Estimates for ideal, clean interfaces

Calculations on tetragonal MoSi₂ (001) covered by cubic NdS (100) with estimated r2SCAN+rVV10 yield a work of separation of 1.69 J/m^2.